Estimates, from a fitted model

Short answer: ML-estimated bulk modulus of Cs$_3$LaCl$_{5.98}$Br$_{0.02}$ is 15 GPa.

Short answer: ML-estimated bulk modulus of CrPrSb$_3$ is 90 GPa.